Properties predicted by machine learning for materials that may not exist (not calculations)

Cd in Rh at 850 K by ML-r2SCAN → free energy of grain boundary segregation -0.58 eV
Re in Cu at 500 K by ML-r2SCAN → free energy of grain boundary segregation -0.26 eV